Q: What does an ML model of a learned potential give for amorphous As78Al19Mg3 oxide?
A: The density is 3.3 g/cm³.

Task: estimate the ML-r2SCAN+rVV10 result for amorphous Si0.47Ca0.27Zr0.15B0.11O1.68 (remark: a learned potential made the glass).
Answer: Young's modulus 71 GPa

Task: estimate the ML-DFT (r2SCAN) result for RbInGe2O6 (C2/c) (remark: without LO-TO splitting).
Answer: highest zone-center phonon 884 cm⁻¹

Q: What does ML-r2SCAN+rVV10 give for Rb3Ac2NpS6 (C2/m)?
A: The electron effective mass is 0.7 electron masses.

Task: estimate the ML-HSE06+SOC result for the Al0.1875Ga0.8125As0.625P0.375–InAsP (P content 6.25%) heterointerface grown on In0.875Al0.125P(001) (remark: this method failed a lab check).
Answer: hole barrier from the first layer into the second -0.2 eV

Q: What does ML-r2SCAN+rVV10 give for AsP3 (Pm) (remark: without LO-TO splitting)?
A: The highest zone-center phonon is 446 cm⁻¹.

Q: What does ML-hybrid DFT (HSE06) give for CaGe(AcO3)2 (R-3)?
A: The electronic permittivity is 4.0.

Task: estimate the ML-DFT (r2SCAN) result for the TbHo3Ir2Ru2 (1 0 0) surface (Cmcm).
Answer: work function 3.6 eV

Q: What does ML-DFT (r2SCAN) give for Ca14AlIn4Co6Sn9 (Pc)?
A: The shear modulus is 29 GPa.

Task: estimate the ML-DFT (r2SCAN) result for the (102) surface of Ir2Zn2Ga (P4/mmm).
Answer: adsorption energy of OH by r2SCAN -0.4 eV

Q: What does ML-r2SCAN+U give for Mg2CoO3 (I41/amd)?
A: The predicted band gap is 3.2 eV.

Task: estimate the ML-hybrid DFT (HSE06) result for Cs6Sr3TiS7O19 (P21/c).
Answer: predicted band gap 3.6 eV

Q: What does ML-DFT (r2SCAN) give for HfNaP (P-6m2)?
A: The plasma frequency is 1.8 eV.

Q: What does ML-r2SCAN+rVV10 give for the (0 1 1) facet of Rb2Te (rubidium telluride) (Pnma)?
A: The surface energy is 0.3 J/m².

Q: What does ML-r2SCAN+rVV10 give for P42/mnm MgF2(100) on I4/mmm MoSi2(001) (remark: this method failed a lab check)?
A: The work of separation is 0.6 J/m².

Q: What does ML-r2SCAN+rVV10 give for an Al(111) contact to ML BiOBr?
A: The unrelaxed work of separation is 0.3 J/m².